Estimated by a model fitted to DFT

With ML-estimated HSE06, we obtain for Si_Hf–Oᵢ in hafnium zirconate (HfZrO₄) (Pc) (ordered alloy phase) a binding energy (positive if they attract) (Si_Hf(0) + O_i(0) → Si_Hf–O_i(0)) of 0.92 eV.